Estimates for ideal, clean interfaces

Calculations on ZrS (001) (P4/nmm) on top of BaO (100) (Fm3̄m) with surrogate r2SCAN+rVV10 (remark: this method failed a lab check: work of separation) yield a work of separation W_sep of 0.53 J/m2.
With surrogate r2SCAN+rVV10, we obtain for a film of Al₃Sc (111) on BaO-terminated BaSnO₃ (001) (remark: this method failed a lab check: a work of adhesion's change between two substrates) a work of separation W_sep of 0.92 J/m2.
Calculations on Ge (100) (Fd3̄m) on top of TlInS₂ (0001) (P6₃/mmc) with surrogate r2SCAN+rVV10 yield a work of separation W_sep of 0.61 J/m2.
Calculations on LuRh₂ (100) (Fd3̄m) on top of Cu₃Ge (001) (Pmmn) with surrogate r2SCAN+rVV10 yield a work of separation W_sep of 3.11 J/m2.
With surrogate r2SCAN+rVV10, we obtain for Tc (0001) (P6₃/mmc) on top of Na₂S (111) (Fm3̄m) (remark: this method failed a lab check: work of separation) a work of separation W_sep of 0.58 J/m2.
With surrogate r2SCAN+rVV10, we obtain for P-62m TaN(10-11) on Fm-3m YB12(100) a work of separation W_sep of 3.28 J/m2.
Calculations on ThRh₃ (111) (Pm3̄m) on top of BaAgSb (0001) (P6₃/mmc) with surrogate r2SCAN+rVV10 (remark: this method failed a lab check: work of separation) yield a work of separation W_sep of 0.91 J/m2.
Calculations on Ba₂CaWO₆ (110) (I4/m) on top of SiSe₂ (010) (Ibam) with surrogate r2SCAN+rVV10 yield a work of separation W_sep of 0.36 J/m2.
With surrogate r2SCAN+rVV10, we obtain for I4/mmm Y2BiO2(101) on P-3m1 CaI2(0001) (remark: this method failed a lab check: work of separation) a work of separation W_sep of 0.27 J/m2.
Calculations on AlB₂ (0001) (P6/mmm) on top of InTaO₄ (110) (P2/c) with surrogate r2SCAN+rVV10 (remark: this method failed a lab check: work of separation) yield a work of separation W_sep of 1.67 J/m2.
Calculations on Fm-3m Pd(110) on R-3m CuCrO2(1-102) with surrogate r2SCAN+rVV10 (remark: this method failed a lab check: work of separation) yield a work of separation W_sep of 1.85 J/m2.
With surrogate r2SCAN+rVV10, we obtain for I-42d CuGaS2(101) on I-42d AgGaS2(110) a work of separation W_sep of 0.55 J/m2.
With surrogate r2SCAN+rVV10, we obtain for Au (100) (Fm3̄m) on top of TmIn₃ (100) (Pm3̄m) a work of separation W_sep of 2.58 J/m2.
With surrogate r2SCAN+rVV10, we obtain for MoGe₂ (101) (Pnma) on top of NbP (001) (I4₁md) a work of separation W_sep of 3.85 J/m2.
Calculations on ScGe₂ (010) (Cmcm) on top of Zr₃O (101̄1) (R3̄c) with surrogate r2SCAN+rVV10 yield a work of separation W_sep of 3.54 J/m2.
With surrogate r2SCAN+rVV10, we obtain for NiSi (111) (Pnma) on top of LuPd (100) (Pm3̄m) a work of separation W_sep of 3.61 J/m2.
Calculations on PrPt₂ (100) (Fd3̄m) on top of KI (100) (Fm3̄m) with surrogate r2SCAN+rVV10 (remark: this method failed a lab check: work of separation) yield a work of separation W_sep of 0.59 J/m2.
With surrogate r2SCAN+rVV10, we obtain for Mo₂C (111) (Pbcn) on top of Ag₂O₃ (010) (Fdd2) (remark: this method failed a lab check: work of separation) a work of separation W_sep of 6.91 J/m2.
With surrogate r2SCAN+rVV10, we obtain for Fm-3m TiC(100) on Pnnm In4Te3(010) (remark: this method failed a lab check: work of separation) a work of separation W_sep of 0.5 J/m2.
With surrogate r2SCAN+rVV10, we obtain for Fm-3m Ac(110) on Pm-3m TiRe(100) a work of separation W_sep of 3.18 J/m2.
With surrogate r2SCAN+rVV10, we obtain for P-3m1 NiTe2(0001) on Pbam Pb3O4(110) (remark: this method failed a lab check: work of separation) a work of separation W_sep of 0.32 J/m2.
Calculations on Sr₃Sn₂O₇ (100) (Cmcm) on top of PdSe₂ (001) (Pbca) with surrogate r2SCAN+rVV10 yield a work of separation W_sep of 0.5 J/m2.
Calculations on Mo₂GaC (0001) (P6₃/mmc) on top of MgF₂ (101) (P4₂/mnm) with surrogate r2SCAN+rVV10 (remark: this method failed a lab check: work of separation) yield a work of separation W_sep of 1.14 J/m2.
With surrogate r2SCAN+rVV10, we obtain for V₃Sb (100) (Pm3̄n) on top of Zr₉S₂ (001) (I4₁/amd) a work of separation W_sep of 3.86 J/m2.